Calculated results with some random noise added

4H-SiC, B at a Si site next to substitutional Ga on the Si sublattice by approximate HSE06 -> binding energy (positive if they attract) (Fermi level at mid-gap) -0.47 eV
HfZrO4 [Pc], Al atom occupying a Zr site next to a Si_Hf substitution, an ordered alloy by approximate HSE06 -> binding energy for all-neutral constituents 0.86 eV
zinc-blende GaAs [F-43m], substitutional boron on the gallium sublattice paired with the gallium vacancy by approximate HSE06 (remark: B_Ga–v_Ga can rearrange into a lower defect; v_Ga can rearrange into a lower defect) -> binding energy of the complex formed via B_Ga(0) + v_Ga(-2) → B_Ga–v_Ga(-2) 0.16 eV
diamond cubic Si [Fd-3m], 1NN complex of substitutional As on the Si site with a single Zn atom replacing Si by approximate HSE06 -> binding energy (positive if they attract) (between neutral defects) 1.75 eV
beta-Si3N4 [P63/m], C on Si's site next to Hf on Si's site by approximate HSE06 -> binding energy (positive if they attract) (C_Si(-1) + Hf_Si(0) → C_Si–Hf_Si(-1)) 1.46 eV
α-Ge, one H atom in an interstitial position next to substitutional B on the Ge site by approximate HSE06 -> neutral-state association energy 1.31 eV
zinc-blende GaSb, single Ga vacancy directly beside an interstitial H atom by approximate HSE06 -> binding energy (positive if they attract) (v_Ga(-2) + H_i(+1) → v_Ga–H_i(-1)) 1.35 eV
monoclinic ZrO2, one Hf atom in place of a host Zr atom and Ti on the Zr sublattice side by side by approximate HSE06 -> binding energy (positive if they attract) (Hf_Zr(0) + Ti_Zr(-1) → Hf_Zr–Ti_Zr(-1)) -0.38 eV